Machine-learning estimates for possibly hypothetical materials (not simulated directly)

ML-r2SCAN run on CaLa₃Ga₂ (Pmc2₁) finished: absorption of a small sphere in water (700 to 1350 nm) = 4.25 μm²/μm³
ML-r2SCAN+rVV10 run on Ba5ScS6 (C2/m) finished: absorption of a small sphere in water (700 to 1350 nm) = 6.35 μm²/μm³
ML-r2SCAN run on Y3Mg3Pt8 (Fddd) finished: absorption of a small sphere in water (700 to 1350 nm) = 5.25 μm²/μm³
ML-r2SCAN run on Y₃Sr₄ (C2/m) finished: absorption of a small sphere in water (700 to 1350 nm) = 7.49 μm²/μm³